Estimates from a network trained on simulations for real and hypothetical materials (not calculations).

With ML-r2SCAN+rVV10, we obtain for monoclinic Cu₂MgCTe₃Se in Cm, monoclinic a hole effective mass mh* of 0.51 m₀.